Au$_3$Zr$_5$S in P6$_3$/mcm, #193 was studied in ML-r²SCAN, where its formation energy equals -0.85 eV per atom. Within ML-r²SCAN, Hf$_5$CuTe$_8$Pd$_{25}$ in Cm, #8 is found to have a formation energy of -0.57 eV per atom. Within ML-HSEsol, MoAl31Zr8As24 in Cm is found to have a formation energy of -0.54 eV per atom. ZnPd$_3$NiSr$_5$ in Cmc2$_1$, #36 was studied in ML-r²SCAN, where its formation energy equals -0.40 eV per atom. Within ML-HSE, Ga$_6$Ca$_5$O$_{14}$ in Cc, #9 is found to have a formation energy of -2.43 eV per atom. CoNaK$_2$F$_6$ in C2/m, #12 was studied in ML-r²SCAN+U, where its formation energy equals -2.78 eV per atom. Ba3Pa2AlS5BrCl8 in Pnma was studied in ML-r²SCAN+rVV10, where its formation energy equals -2.29 eV per atom. GaRhNb$_6$ in Pm-3, #200 was studied in ML-r²SCAN, where its formation energy equals -0.28 eV per atom.